These calculated values have been blurred a little, so none is exact

Within approximate HSE, a pair made of the Zn vacancy and N replacing O in IGZO in #10 (ordered arrangement of the alloy atoms) (remark: N_O–v_Zn(-3) can rearrange into a lower defect; N_O–v_Zn can rearrange into a lower defect; at or just beyond a band edge in HSE06) is found to have a transition level ε(2-/3-) measured from the VBM of 3.38 eV.

A pair made of Zr replacing Y and Hf replacing Y in bixbyite yttrium oxide was studied in approximate HSE, where its transition level ε(0/-) measured from the VBM equals 5.9 eV.

Ti on Hf's site next to interstitial H in HfO2 in Pca21 was studied in approximate HSE, where its transition level ε(0/2-) measured from the VBM equals 5.22 eV.

Within approximate HSE, a pair made of the O vacancy and Sr replacing Hf in HZO in #7 (ordered arrangement of the alloy atoms) is found to have a transition level ε(-/2-) measured from the VBM of 4.89 eV.